Approximate values from a learned model for real and hypothetical materials (not calculations).

When interstitial H in K2TeI6 [P21/c] is calculated with ML-DD-RSH-CAM (remark: further charges may be stable), the acceptor ionization energy (0/−1) is 1.82 eV. When orthorhombic Ba4S8SiSn [Pmc2_1, orthorhombic] is calculated with ML-r2SCAN+rVV10, the hole mass is 2.46 m_e. We ran ML-r2SCAN+rVV10 on amorphous Ta44Ni37Zr19 oxide (remark: a learned potential made the glass) and found that its formation energy per atom is -2.85 eV/atom. When K on Ba's site in Ba3SrO4 [Cmmm] is calculated with ML-r2SCAN with HSE06 band edges (remark: further charges may be stable), the acceptor ionization energy (0/−1) is 0.35 eV. We ran ML-DFT (r2SCAN) on zinc yttrium tin indium oxide glass (Zn0.43Y0.27Sn0.15In0.15O1.36) (remark: a learned potential made the glass) and found that its εs is 15.9. We ran ML-DFT (r2SCAN) on orthorhombic Nb2O5(010) [Cmmm, orthorhombic] and found that its surface energy σ is 0.61 J m-2. When amorphous Te60Zn23Zr10Ge7 oxide is calculated with ML-r2SCAN+rVV10 (remark: a learned potential made the glass), the mass density (ρ) is 5.38 g/cc. When cubic CaNiSb [F-43m, cubic] is calculated with ML-DFT (r2SCAN), the plasma frequency is 4.36 eV. We ran ML-r2SCAN+rVV10 on hexagonal Ru3SSb2Ti3 [P-6, hexagonal] and found that its bulk modulus B0 is 183 GPa. When Mo3B2(100) (P4/mbm) grown on GeTe(11-20) (R3m) is calculated with ML-r2SCAN+rVV10 (remark: this method failed a lab check), the W_sep is 2.96 J m-2. When orthorhombic GeSSe3Zr [Cmc2_1, orthorhombic] is calculated with ML-r2SCAN+rVV10, the hole mass is 0.61 m_e. We ran ML-DFT (r2SCAN) on monoclinic Cu2Hf2O9Si2 [C2/c, monoclinic] and found that its bulk modulus B0 is 131 GPa. We ran ML-r2SCAN+rVV10 with HSE06 band edges on the Ta2Se/monolayer h-BN contact (remark: this method failed a lab check) and found that its Schottky barrier height for electrons is 2.65 eV. We ran ML-r2SCAN+rVV10 on tetragonal BeCu2O4Sn(001) [I-42m, tetragonal] and found that its surface energy σ is 0.80 J m-2. When monolayer GaS on Rh(100) is calculated with ML-r2SCAN+rVV10 with HSE06 band edges (remark: this method failed a lab check), the Schottky barrier height for electrons is 1.05 eV. When Bi2ZnO6 [P-31m] (at 300 K) is calculated with ML-DFT (r2SCAN), the isotopically pure lattice thermal conductivity is 3.6 W m-1 K-1.